Estimated by a model fitted to DFT

hexagonal GaN, vacancy–K defect pair (V_Ga–K_Ga); ML-estimated HSE06 hybrid DFT (remark: shallow levels aren't counted); transition level above valence band (-3/-4): 2.78 eV
hafnon (HfSiO4), S–Ga defect pair (S_O–Ga_Hf); surrogate HSE06 hybrid DFT (remark: shallow levels aren't counted); transition level above valence band (+3/+1): 1.45 eV
zinc-blende GaSb (F-43m), interstitial Cl next to interstitial H; ML-predicted HSE06 hybrid DFT; binding energy (positive if they attract) (Fermi level at the valence band's top): 0.11 eV
tetragonal SrTiO3 (I4/mcm), Si–Ca defect pair (Si_Ti–Ca_Ti); ML-HSE06 hybrid DFT (remark: shallow levels aren't counted); transition level above valence band (0/-2): 0.94 eV
bixbyite In2O3 (Ia-3), Hf on In's site next to Si on O's site; surrogate HSE06 hybrid DFT (remark: shallow levels aren't counted); transition level above valence band (+7/+5): 1.03 eV
zinc-blende SiC, Te–Ge defect pair (Te_C–Ge_Si); estimated HSE06 hybrid DFT; binding energy (positive if they attract) (between neutral defects): -0.12 eV
monoclinic Ga2O3, Cr–Na defect pair (Cr_i–Na_Ga); surrogate HSE06 hybrid DFT; binding energy (positive if they attract) (Na_Ga(0) + Cr_i(+3) → Na_Ga–Cr_i(+3)): 1.71 eV
CaF2 (Fm-3m), vacancy–C defect pair (V_F–C_F); ML-predicted HSE06 hybrid DFT; binding energy (positive if they attract) (between neutral defects): 3.87 eV